# Neural-network predictions for known or invented materials

- I41/amd Sn(101) on Pm-3m K3AuO(110): ML-r2SCAN+rVV10 (remark: this method failed a lab check) work of separation 0.71 J/m²
- Ibam SiS2(110) on P63/mmc WS2(0001): ML-r2SCAN+rVV10 (remark: this method failed a lab check) work of separation 0.19 J/m²
- hexagonal MoSe2(0001) grown on cubic Lu2O3(100): ML-r2SCAN+rVV10 (remark: this method failed a lab check) work of separation 0.55 J/m²
- cubic NaCl(100) grown on cubic CaSe(100): ML-r2SCAN+rVV10 (remark: this method failed a lab check) work of separation 0.45 J/m²